Surrogate-model predictions for real and hypothetical materials (not first-principles results).

CaMgAs2 (P4/nmm) by ML-r2SCAN+rVV10 -> R at the reflectance dip 15.3 %
orthorhombic ordered Li0.5Na1.5O (Ibam) by ML-r²SCAN -> birefringence 0.021